At the ML-r2SCAN level, Zr2Cu3 (P4/nmm) shows an ε<sub>2</sub> at 0.75 eV excluding the intraband (Drude) term of 32.6.